{"compound": "non-crystalline Al11Cu47Nb17Si25", "method": "ML-r2SCAN", "remark": "a learned potential made the glass", "formation energy [eV/atom]": -0.15}
{"compound": "amorphous Sn43Pb38Zn19 oxide", "method": "ML-r2SCAN+rVV10", "remark": "a learned potential made the glass", "formation energy [eV/atom]": -1.61}